These calculated values have been blurred a little, so none is exact

We ran approximate HSE06 on the Sr_Hf-Cu_i complex in monoclinic HfO2 (remark: the host may rearrange around Sr_Hf–Cu_i(-3)) and found that its binding energy of the pair in charge state -3 is -0.11 eV.